ML-r2SCAN+rVV10 gives the triclinic La2OBr2(-111) surface (P1, No. 1) an ionization potential of 3.16 eV.
ML-r²SCAN predicts that the monoclinic Pr2TaBiCl2F12(110) surface (C2/c, No. 15) (remark: 4f levels left out) has an ionization potential of 8.32 eV.
ML-r²SCAN gives the (0001) surface of Ba3PbHf2O9 (P-3m1) an ionization potential of 4.57 eV.
ML-r²SCAN predicts that the monoclinic CuFe5Te4Li4(001) surface (C2, No. 5) has an ionization potential of 3.48 eV.
ML-r2SCAN+rVV10 gives the trigonal calcium aluminum selenide CaAl2Se4(0001) surface (P-3m1, No. 164) an ionization potential of 5.21 eV.
ML-r²SCAN predicts that the (112) surface of K8Ag8Bi7ScF40 (P-1) has an ionization potential of 5.78 eV.
ML-r²SCAN gives the (101) surface of In2AsP (I-42d) an ionization potential of 5.07 eV.
ML-r2SCAN+rVV10 gives the tetragonal NaLi2AsSe4(102) surface (I-42m, No. 121) an ionization potential of 5.49 eV.
ML-r2SCAN+rVV10 gives the orthorhombic barium gallium telluride Ba2Ga2Te5(100) surface (Pbca, No. 61) an ionization potential of 4.74 eV.
ML-r2SCAN+rVV10 gives the monoclinic CuTeSeBr(001) surface (P2_1/c, No. 14) an ionization potential of 5.50 eV.
ML-r²SCAN predicts that the monoclinic gallium aluminum selenide Ga7AlSe20(13-1) surface (Cm, No. 8) has an ionization potential of 5.49 eV.
ML-r2SCAN+rVV10 predicts that the rhombohedral magnesium tin oxide MgSnO3(11-20) surface (R-3, No. 148) has an ionization potential of 7.00 eV.
ML-r2SCAN+rVV10 gives the rhombohedral ZnTi(BO3)2(01-15) surface (R-3m, No. 166) an ionization potential of 7.28 eV.
ML-r2SCAN+rVV10 predicts that the cubic Na6B4PHO11(110) surface (F-43m, No. 216) has an ionization potential of 4.35 eV.
ML-r²SCAN predicts that the rhombohedral tin tungsten oxide Sn3WO6(11-20) surface (R3, No. 146) has an ionization potential of 5.55 eV.
ML-r2SCAN+U gives the (010) surface of Ho2Cr2BrO8F (Cmmm) (remark: 4f levels left out) an ionization potential of 7.53 eV.
ML-r2SCAN+rVV10 gives the (100) surface of HgW3Se6 (C2/m) an ionization potential of 5.01 eV.
ML-r2SCAN+rVV10 gives the tetragonal GeS2(001) surface (P-4m2, No. 115) an ionization potential of 6.01 eV.
ML-r2SCAN+U gives the (110) surface of Te2Si(P2O7)2 (C2/c) an ionization potential of 7.59 eV.
ML-r²SCAN gives the monoclinic cadmium tantalum oxide Cd3Ta2O8(001) surface (C2/c, No. 15) an ionization potential of 6.87 eV.
ML-r2SCAN+rVV10 predicts that the monoclinic B2GeO5(10-1) surface (C2/c, No. 15) has an ionization potential of 8.03 eV.
ML-r2SCAN+rVV10 gives the tetragonal SiAl4Se4(110) surface (I-4, No. 82) an ionization potential of 5.66 eV.
ML-r2SCAN+rVV10 gives the tetragonal sodium niobium selenide Na3NbSe4(101) surface (P-42_1c, No. 114) an ionization potential of 4.73 eV.
ML-r²SCAN predicts that the triclinic Ga2GeO5(011) surface (P-1, No. 2) has an ionization potential of 7.92 eV.
ML-r2SCAN+rVV10 gives the (11-20) surface of Mg2Sc2Te5 (R3m) an ionization potential of 5.33 eV.
ML-r2SCAN+rVV10 predicts that the triclinic cesium lithium molybdenum selenide Cs3LiMo6Se8(010) surface (P-1, No. 2) has an ionization potential of 2.78 eV.
ML-r2SCAN+D4 gives the (100) surface of CuMg2BS4 (Fm-3m) an ionization potential of 5.08 eV.
ML-r2SCAN+rVV10 predicts that the orthorhombic Pr2NCl3(010) surface (Ibam, No. 72) (remark: 4f levels left out) has an ionization potential of 6.47 eV.
ML-r2SCAN+rVV10 predicts that the monoclinic SiTiO4(11-1) surface (P2/c, No. 13) has an ionization potential of 7.87 eV.
ML-r2SCAN+rVV10 gives the orthorhombic yttrium copper oxide YCuO2(011) surface (Pmmn, No. 59) an ionization potential of 4.54 eV.
ML-r2SCAN+rVV10 gives the monoclinic In5Sb3Se3(010) surface (Cm, No. 8) an ionization potential of 5.22 eV.
ML-r²SCAN predicts that the monoclinic KIO4(101) surface (Pm, No. 6) has an ionization potential of 7.22 eV.